Machine-learning estimates for materials that may not exist (not first-principles results)

crystal & space group & case & method & energy of formation [eV] \\
\hline
orthorhombic RhPd2MoZnTaNd2 & #38 & neutral tantalum vacancy, Ta-rich & ML-r2SCAN & 2.3 \\
trigonal Bi4As2Se3 & #164 & neutral selenium vacancy, Se-rich & ML-r2SCAN & 1.6 \\
LiCd2GaS4 & I-42m & neutral Ga vacancy, Ga-rich & ML-r2SCAN & 5.5 \\
rhombohedral Ti3NaC2S2 & #166 & neutral sulfur vacancy, S-rich & ML-r2SCAN & 3.4 \\
rhombohedral VB & #166 & neutral vanadium vacancy, V-rich & ML-r2SCAN & 4.7 \\
Be9Sc2N8 & P63/mmc & neutral N vacancy, N-rich & ML-r2SCAN & 4.3 \\
Cu11ZnGa4 & Pmm2 & neutral Ga vacancy, Ga-rich & ML-r2SCAN & 1.1 \\
cubic Fe2Ga12Cr7Mn14 & #225 & neutral gallium vacancy, Ga-rich & ML-r2SCAN & 1.4 \\
tetragonal GaHg2AgSe4 & #121 & neutral selenium vacancy, Se-rich & ML-HSE06 & 1.7 \\
triclinic V2CaO6 & #2 & neutral calcium vacancy, Ca-rich & ML-r2SCAN & 11.3 \\
tetragonal Pt2NiSc3 & #123 & neutral scandium vacancy, Sc-rich & ML-r2SCAN & 2.4 \\
orthorhombic Ru5Mg & #63 & neutral ruthenium vacancy, Ru-rich & ML-r2SCAN & 1.7 \\